formula; method; remark; Φ_m,eff [eV]
crystalline Ti3WN4 on amorphous HfO2 with 4.5 O/nm² between them; ML-DFT-r2SCAN; "a learned potential made the glass; this method failed a lab check"; 4.94
AlY on an a-ZrO₂ substrate, interfacial oxygen 7 nm⁻²; ML-DFT-r2SCAN; "a learned potential made the glass; this method failed a lab check"; 3.52